Approximate values from a learned model for known or invented materials:

Calculations on Zn5Ga7NiGeRh2 (P63/mmc) with ML-r²SCAN yield an elastic modulus c33 of 165 GPa.
Calculations on HoCo2As2 (I4/mmm) with ML-r²SCAN (remark: 4f moments left out) yield a max. atomic moment of 1.0 μB.
With ML-r²SCAN, we obtain for Ba5Mg3Be2Mo5O25 (P-1) a vibrational free energy F_vib at T = 200 K of 56 meV atom⁻¹.
Calculations on LiAgSiF6 (P-31c) with ML-r2SCAN shifted to the HSE06 gap yield a 589 nm absorption coefficient due to k-conserving transitions of 0 per μm.
With ML-r²SCAN, we obtain for Ba2SiSe4 (P21/m) a V/N of 31 Å³/atom.
With ML-HSE06 + SOC, we obtain for the In0.125Al0.875As0.875P0.125/AlAs0.125Sb0.875 interface on GaSb(001) an estimated band gap Eg of AlAs0.125Sb0.875 of 1.5 eV.
Calculations on a neutral N vacancy in Li24Zr12AsN23 (P31m) with ML-r²SCAN yield a change in net magnetic moment per vacancy of 0.00 μB.
With ML-r2SCAN+U shifted to the HSE06 gap, we obtain for Ca2NiPoO6 (P21/c) a 589 nm absorption coefficient due to k-conserving transitions of 0 per μm.
With ML-r²SCAN, we obtain for Ba4CuAsS3 (P4/nmm) a cohesive energy of 4.5 eV/atom.
With ML-r²SCAN, we obtain for In10Mg5OsMo4O30 (P21/m) a V/N of 12 Å³/atom.
With ML-r²SCAN, we obtain for La4Sn2Sb (Immm) a Debye sound velocity vD of 2.3 km/s.
Calculations on Ti4BeB7 (P6/mmm) with ML-r²SCAN yield a V/N of 8.8 Å³/atom.
Calculations on In4US6 (R-3c) with ML-r2SCAN+rVV10 yield a maximum integrated spin magnetization within an atomic sphere of 1.9 μB.
With ML-r2SCAN+rVV10, we obtain for LiAgBr2 (P-4m2) an elastic modulus c12 of 22 GPa.
Calculations on CaZn2Sn6 (P4/mmm) with ML-r²SCAN yield a reflectivity at 650 nm of 80 %.
Calculations on C32H32Br2O4S4 (P-1) with ML-r2SCAN + SOC yield a spin splitting of the valence band of 0.0 meV.
Calculations on Pd3Pt2S10O40 (Pm) with ML-r2SCAN + SOC yield a SOC-induced conduction-band spin splitting of 1 meV.
With ML-r²SCAN, we obtain for Tc2Cu3Ni4 (P-62m) a reflectivity at the dip of 62 %.
Calculations on La4SePTe2 (P2/m) with ML-r2SCAN+rVV10 yield a Debye temperature of 256 K.
With ML-r2SCAN+rVV10, we obtain for PtGeSb2 (I-42d) a reflectivity at the dip of 48 %.
With ML-r2SCAN+rVV10, we obtain for C14H19NBa4Te (P21) a conduction-band density-of-states effective mass of 4 m_e.
With ML-r2SCAN+rVV10, we obtain for C6H6CaBr2N2O (P-1) a hydrostatic pressure coefficient of the energy gap of -59 meV/GPa.
Calculations on SrZn3Ti4O12 (R3) with ML-r2SCANh yield an estimated minimum direct band gap of 4.2 eV.
With ML-r²SCAN, we obtain for Ca4InSb (Cmcm) a shear wave velocity of 2.5 km/s.